Approximate values from a learned model for real and hypothetical materials

Q: What does ML-r2SCAN+rVV10 with HSE06 band edges give for monoclinic Bi₂In₄S₉ (001) on top of tetragonal SrO₂ (001)?
A: The valence-band offset (Bi₂In₄S₉ minus SrO₂) is 0.58 eV.

Q: What does ML-r2SCAN+rVV10 give for a-Si₂₇.₆La₅B₃.₂O₅₇.₁N₇.₁ (remark: a learned potential made the glass)?
A: The tensile modulus is 73 GPa.

Q: What does ML-r2SCAN+rVV10 give for the (001) surface of InS2 [C2/m] (from the bulk band edges)?
A: The valence band maximum below the vacuum level is 6.33 eV.

Q: What does ML-DFT (r2SCAN) give for LaS/BeTe (110)?
A: The energy per unit interface area is -0.07 J m-2.

Q: What does ML-DFT (r2SCAN) give for Al₄CaSr₂Si₃ [#115]?
A: The intraband plasma frequency is 4.05 eV.

Task: estimate the ML-hybrid DFT (HSE06) result for amorphous Sb75Te13Se12 (remark: a learned potential made the glass).
Answer: estimated energy gap excluding band tails 1.18 eV

Task: estimate the ML-hybrid DFT (HSE06) result for the (110) surface of Rb2FePu3O12 [C2/m] (from the bulk band edges).
Answer: valence band maximum below the vacuum level 6.52 eV

Q: What does ML-HSE06 + SOC give for an In₀.₁₈₇₅Al₀.₈₁₂₅As₀.₆₈₇₅P₀.₃₁₂₅/InGaAs (In content 62.5%) heterostructure, (001) orientation, at the in-plane lattice constant of InP (remark: this method failed a lab check)?
A: The valence-band offset (In₀.₁₈₇₅Al₀.₈₁₂₅As₀.₆₈₇₅P₀.₃₁₂₅ minus In₀.₆₂₅Ga₀.₃₇₅As) is -0.42 eV.

Task: estimate the ML-hybrid DFT (HSE06) result for C₁₄H₁₈ [#14].
Answer: high-frequency dielectric constant ε∞ 2.75

Q: What does ML-DFT (r2SCAN) give for YPS [#62] (at a temperature of 300 K)?
A: The isotopically pure κph is 7.0 W/m-K.

Task: estimate the ML-r2SCAN+rVV10 result for cubic CdF₂ (110) deposited on rhombohedral InGaZnO₄ (112̄0) (remark: this method failed a lab check).
Answer: ideal work of separation (W_sep) 1.24 J m-2

Q: What does ML-DFT (r2SCAN) give for RaB4Se7 [Pmn21]?
A: The electron effective mass m* is 0.60 m_0.